Predictions of a model fitted to DFT for real and hypothetical materials (not calculations).

Mg–Sr–O–N glass (35.3 at.% Mg, 16.6 at.% Sr, 40.4 at.% O and 7.7 at.% N) / ML-r2SCAN with HSE06's shift (remark: a learned potential made the glass; this method failed a lab check) / estimated optical band gap (Tauc) 2.95 eV
Ta2ZnWN4 (010) surface [Pmn2_1] / ML-r2SCAN+rVV10 / surface energy σ 2.23 J m⁻²